Q: What does ML-HSE06 with spin–orbit coupling give for the interface of In0.625Al0.375As0.25P0.75 with InP, strained to InP (001)?
A: The estimated second layer's gap is 1.38 eV.

Q: What does ML-HSE06 with spin–orbit coupling give for the interface of AlxGa1−xAs (x = 0.1875) with Al0.3125Ga0.6875As0.75P0.25, strained to GaP (110)?
A: The estimated second layer's gap is 1.43 eV.

Q: What does ML-HSE06 with spin–orbit coupling give for the interface of InAs1−xPx (x = 0.6875) with CdSe1−xTex (x = 0.3125), strained to GaSb (001)?
A: The estimated second layer's gap is 1.05 eV.

Task: estimate the ML-HSE06 with spin–orbit coupling result for the interface of AlxGa1−xAs (x = 0.1875) with In0.3125Ga0.6875As0.8125P0.1875, strained to GaAs (001).
Answer: estimated second layer's gap 1.08 eV

Task: estimate the ML-HSE06 with spin–orbit coupling result for the interface of AlxGa1−xP (x = 0.8125) with In0.5Al0.125Ga0.375P, strained to In0.25Ga0.75As (001).
Answer: estimated second layer's gap 1.84 eV

Task: estimate the ML-HSE06 with spin–orbit coupling result for the interface of GaAs1−xSbx (x = 0.875) with Al0.375Ga0.625As0.1875Sb0.8125, strained to GaSb (001).
Answer: estimated second layer's gap 0.93 eV

Q: What does ML-HSE06 with spin–orbit coupling give for the interface of Si1−xGex (x = 0.125) with Si1−xGex (x = 0.90625), strained to Ge (001)?
A: The estimated second layer's gap is 0.78 eV.

Task: estimate the ML-HSE06 with spin–orbit coupling result for In0.125Al0.75Ga0.125N/AlN on Al0.375Ga0.625N(0001).
Answer: estimated second layer's gap 5.34 eV

Q: What does ML-HSE06 with spin–orbit coupling give for the interface of InxGa1−xAs (x = 0.375) with Al0.625Ga0.375As0.8125P0.1875, strained to In0.375Ga0.625As (001)?
A: The estimated second layer's gap is 1.61 eV.

Task: estimate the ML-HSE06 with spin–orbit coupling result for the interface of In0.1875Al0.6875Ga0.125N with AlxGa1−xN (x = 0.375), strained to In0.25Al0.125Ga0.625N (10−10).
Answer: estimated second layer's gap 3.14 eV

Q: What does ML-HSE06 with spin–orbit coupling give for In0.0625Ga0.9375As/In0.5625Al0.4375P on GaAs(001)?
A: The estimated second layer's gap is 2.20 eV.

Task: estimate the ML-HSE06 with spin–orbit coupling result for the interface of GaAs with GaP, strained to In0.2Ga0.8As (110).
Answer: estimated second layer's gap 1.36 eV

Task: estimate the ML-HSE06 with spin–orbit coupling result for the interface of In0.9375Al0.0625As0.25P0.75 with Al0.125Ga0.875As0.1875Sb0.8125, strained to InP (001).
Answer: estimated second layer's gap 0.79 eV

Q: What does ML-HSE06 with spin–orbit coupling give for the interface of Ge1−xSnx (x = 0.0625) with InxGa1−xP (x = 0.0625), strained to GaAs (110)?
A: The estimated second layer's gap is 1.76 eV.

Task: estimate the ML-HSE06 with spin–orbit coupling result for the interface of InP with Al0.1875Ga0.8125As0.75Sb0.25, strained to AlP (001).
Answer: estimated second layer's gap 1.07 eV

Task: estimate the ML-HSE06 with spin–orbit coupling result for Al0.4375Ga0.5625As0.375P0.625/Al0.25Ga0.75As0.375P0.625 on InP(001).
Answer: estimated second layer's gap 1.09 eV

Q: What does ML-HSE06 with spin–orbit coupling give for the interface of InxGa1−xAs (x = 0.5) with Hg0.125Zn0.5625Cd0.1875Mg0.125Se, strained to InP (001)?
A: The estimated second layer's gap is 1.71 eV.

Q: What does ML-HSE06 with spin–orbit coupling give for GaAs0.375Sb0.625/InP on GaAs(001)?
A: The estimated second layer's gap is 1.44 eV.

Task: estimate the ML-HSE06 with spin–orbit coupling result for the interface of Si0.71875Ge0.1875Sn0.09375 with Si1−xGex (x = 0.625), strained to GaP (001).
Answer: estimated second layer's gap 0.86 eV

Q: What does ML-HSE06 with spin–orbit coupling give for GaAs0.25Sb0.75/In0.5Al0.5P0.4375Sb0.5625 on GaSb(110)?
A: The estimated second layer's gap is 1.21 eV.

Task: estimate the ML-HSE06 with spin–orbit coupling result for the interface of CdS1−xSex (x = 0.6875) with In0.25Al0.75As0.3125P0.6875, strained to InSb (001).
Answer: estimated second layer's gap 0.321 eV

Q: What does ML-HSE06 with spin–orbit coupling give for the interface of In0.1875Ga0.8125As0.375Sb0.625 with HgxMg1−xSe (x = 0.25), strained to Hg0.25Mg0.75Se (001)?
A: The estimated second layer's gap is 2.15 eV.

Task: estimate the ML-HSE06 with spin–orbit coupling result for In0.5625Al0.4375As/In0.1875Ga0.8125Sb on In0.625Al0.375As(001).
Answer: estimated second layer's gap 0.468 eV

Q: What does ML-HSE06 with spin–orbit coupling give for the interface of In0.25Ga0.75As0.1875Sb0.8125 with In0.1875Al0.8125As0.25Sb0.75, strained to InAs (001)?
A: The estimated second layer's gap is 1.46 eV.

Task: estimate the ML-HSE06 with spin–orbit coupling result for the interface of InAs with AlxGa1−xAs (x = 0.9375), strained to InP (001).
Answer: estimated second layer's gap 1.64 eV

Task: estimate the ML-HSE06 with spin–orbit coupling result for the interface of In0.0625Al0.5625Ga0.375As with ZnxMg1−xS (x = 0.0625), strained to Ge (110).
Answer: estimated second layer's gap 4.38 eV

Q: What does ML-HSE06 with spin–orbit coupling give for the interface of In0.5625Ga0.4375As0.125P0.875 with Ge, strained to In0.125Al0.875As (001)?
A: The estimated second layer's gap is 0.585 eV.

Task: estimate the ML-HSE06 with spin–orbit coupling result for the interface of ZnxCd1−xSe (x = 0.5) with InxAl1−xP (x = 0.5625), strained to Ge (110).
Answer: estimated second layer's gap 2.09 eV

Q: What does ML-HSE06 with spin–orbit coupling give for the interface of In0.5Al0.5As0.9375Sb0.0625 with AlxGa1−xSb (x = 0.75), strained to AlP0.5Sb0.5 (110)?
A: The estimated second layer's gap is 0.80 eV.

Q: What does ML-HSE06 with spin–orbit coupling give for InP/In0.5Al0.0625Ga0.4375As on ZnSe(110)?
A: The estimated second layer's gap is 0.86 eV.

Q: What does ML-HSE06 with spin–orbit coupling give for the interface of Hg0.125Zn0.875Se0.625Te0.375 with InP, strained to InAs (001)?
A: The estimated second layer's gap is 1.02 eV.

Q: What does ML-HSE06 with spin–orbit coupling give for the interface of Cd0.1875Mg0.8125S0.6875Te0.3125 with CdxMg1−xSe (x = 0.125), strained to InP (001)?
A: The estimated second layer's gap is 3.18 eV.